Properties predicted by machine learning for real and hypothetical materials (not calculations).

compound	symmetry	case	method	remark	result
SiO2(101) (α-cristobalite structure) with a Cu(001) overlayer	-	-	ML-r2SCAN+rVV10 with HSE06 band edges	-	n-type barrier height 3.66 eV
YF3(001) (β-YF3 type) with a Bi(0001) overlayer	-	-	ML-r2SCAN+rVV10 with HSE06 band edges	-	n-type barrier height 4.44 eV
C18H18Eu2N2O22	P-1	chromium-on-europium substitution	ML-r2SCAN with HSE06 band edges	further charges may be stable	charge-state transition level (0/-) referenced to the VBM 2.75 eV
monolayer BiOCl supported on Os(0001)	-	-	ML-r2SCAN+rVV10	-	unrelaxed work of separation W_sep 0.46 J/m²
amorphous As75Sb19Si6	-	-	ML-r2SCAN+rVV10	a learned potential made the glass	formation energy 0.07 eV atom⁻¹
MgZnBeO3	P21	temperature: 300	ML-r2SCAN+D4	-	direction-averaged phonon thermal conductivity of the isotopically pure crystal at 300 K from the Boltzmann transport equation with r2SCAN 20.9 W m-1 K-1
Pm-3m BaZrO3(100) on Pm-3m CsPbCl3(110)	-	-	ML-r2SCAN+rVV10 with HSE06 band edges	-	barrier height for holes going from BaZrO3 to CsPbCl3 -2.05 eV
GaCo2ScC	Cmcm	(011) surface plane	ML-r2SCAN	-	workfunction 3.74 eV
Pr5Si2O17Se3F	P-1	hydrogen interstitial	ML-r2SCAN with HSE06 band edges	further charges may be stable; 4f levels left out	charge-state transition level (+/0) referenced to the VBM 3.27 eV
Si/Si0.71875Ge0.1875Sn0.09375 on GaAs0.3125Sb0.6875(001)	-	-	ML-HSE06 with spin–orbit coupling	this method failed a lab check	barrier height for electrons going from Si to Si0.71875Ge0.1875Sn0.09375 0.27 eV
Sc3YTe6	C2/m	(010) surface plane	ML-r2SCAN	-	IP 5.26 eV
W16AgSc3	I4/m	-	ML-PBEsol	-	estimated bandgap energy 0.00 eV